Estimates for ideal, clean interfaces

* I-43m Li3NbO4(110) on Fm-3m SrF2(110): surrogate r2SCAN+rVV10 work of separation per unit area 0.9 J/m^2
* WC-type ZrTe(11-20)/rutile RuO2(110): surrogate r2SCAN+rVV10 work of separation per unit area 3.77 J/m^2
* hcp Os(10-10)/tetragonal PtS(101): surrogate r2SCAN+rVV10 (remark: this method failed a lab check: work of separation) work of separation per unit area 2.85 J/m^2
* L12 ThRh3(100)/tetragonal Zr2Si(211): surrogate r2SCAN+rVV10 work of separation per unit area 5.02 J/m^2